Surrogate-model predictions

## P42/nmc Nb4O5(100) on F-43m Li2AgSb(110)
surrogate r2SCAN+rVV10 results
remark: this method failed a lab check: work of separation
work of separation (WoS): 2 J/m2

## I4/mmm Ba<sub>2</sub>PbO<sub>4</sub>(112) deposited on P-42<sub>1</sub>m AgYTe<sub>2</sub>(100)
surrogate r2SCAN+rVV10 results
work of separation (WoS): 1.5 J/m2

## Pm-3m TbHg(110) deposited on P-4m2 AlInAs<sub>2</sub>(112) [zincblende (110)]
surrogate r2SCAN+rVV10 results
remark: this method failed a lab check: work of separation
work of separation (WoS): 1.6 J/m2

## Im-3m Nb(111) deposited on Fm-3m NaBr(100)
surrogate r2SCAN+rVV10 results
remark: this method failed a lab check: work of separation
work of separation (WoS): 0.7 J/m2

## P-31m Ta<sub>2</sub>N(0001) deposited on P6<sub>3</sub>/mmc MoS<sub>2</sub>(0001)
surrogate r2SCAN+rVV10 results
remark: this method failed a lab check: work of separation
work of separation (WoS): 2.8 J/m2

## I-4 Zr<sub>3</sub>Te(110) deposited on Pnma GdScO<sub>3</sub>(100)
surrogate r2SCAN+rVV10 results
remark: this method failed a lab check: work of separation
work of separation (WoS): 2.3 J/m2

## C2/c BiVO<sub>4</sub>(010) deposited on Fm-3m BaSe(100)
surrogate r2SCAN+rVV10 results
work of separation (WoS): 0.6 J/m2

## P4/mmm NbIr(110) on Fm-3m Pt(100)
surrogate r2SCAN+rVV10 results
work of separation (WoS): 6.8 J/m2

## I-42d CuGaS<sub>2</sub>(101) deposited on P4<sub>2</sub>/mnm SnO<sub>2</sub>(100)
surrogate r2SCAN+rVV10 results
work of separation (WoS): 1.1 J/m2

## Fm-3m Fe<sub>3</sub>Al(100) deposited on P4<sub>3</sub>2<sub>1</sub>2 Cu<sub>2</sub>S(101)
surrogate r2SCAN+rVV10 results
remark: this method failed a lab check: work of separation
work of separation (WoS): 2.7 J/m2

## P6/mmm YCo<sub>5</sub>(10-10) deposited on R-3c Zr<sub>3</sub>O(11-23)
surrogate r2SCAN+rVV10 results
work of separation (WoS): 5 J/m2

## Pmmn RuB<sub>2</sub>(001) deposited on P31c Ge<sub>3</sub>N<sub>4</sub>(10-10)
surrogate r2SCAN+rVV10 results
remark: this method failed a lab check: work of separation
work of separation (WoS): 2.3 J/m2

## Pm-3m BaNbO<sub>3</sub>(100) deposited on Pmn2<sub>1</sub> Te<sub>2</sub>SO<sub>7</sub>(010)
surrogate r2SCAN+rVV10 results
remark: this method failed a lab check: work of separation
work of separation (WoS): 1 J/m2

## I-42d CuAlS2(110) on Cmcm BaZnOS(110)
surrogate r2SCAN+rVV10 results
work of separation (WoS): 1.1 J/m2

## Sr(001) on HfO2(001) (baddeleyite structure)
surrogate r2SCAN+rVV10 results
remark: this method failed a lab check: a work of adhesion's change between two substrates
interfacial cleavage energy: 1.4 J/m2

## P-6m2 WN(10-10) deposited on Pm-3m KMgF<sub>3</sub>(110)
surrogate r2SCAN+rVV10 results
remark: this method failed a lab check: work of separation
work of separation (WoS): 0.7 J/m2

## P2/c ZnWO4(010) on P41212 SiO2(100)
surrogate r2SCAN+rVV10 results
work of separation (WoS): 1.8 J/m2

## Fm-3m InTe(111) deposited on P6<sub>3</sub>/mcm Y<sub>5</sub>Si<sub>3</sub>(0001)
surrogate r2SCAN+rVV10 results
work of separation (WoS): 2.4 J/m2

## P63/mmc Hf(10-11) on P63/mmc Tb(10-11)
surrogate r2SCAN+rVV10 results
work of separation (WoS): 2.7 J/m2

## Cu<sub>3</sub>Au(111) in contact with VB(111)
surrogate r2SCAN+rVV10 results
remark: this method has passed no lab check, and failed one on pairs that react
interfacial cleavage energy: 3.3 J/m2

## P6<sub>3</sub>/mmc Tc(10-11) deposited on Pnma GdAlO<sub>3</sub>(001)
surrogate r2SCAN+rVV10 results
remark: this method failed a lab check: work of separation
work of separation (WoS): 2.1 J/m2

## Mg(0001) in contact with Sb<sub>2</sub>O<sub>3</sub>(100)
surrogate r2SCAN+rVV10 results
remark: this method failed a lab check: a work of adhesion's change between two substrates
interfacial cleavage energy: 0.3 J/m2

## Fm-3m Pt(111) deposited on R-3m Al<sub>4</sub>C<sub>3</sub>(0001)
surrogate r2SCAN+rVV10 results
remark: this method failed a lab check: work of separation
work of separation (WoS): 2.4 J/m2

## Pm-3m CsBr(110) deposited on F-43m LiZnN(110)
surrogate r2SCAN+rVV10 results
work of separation (WoS): 0.5 J/m2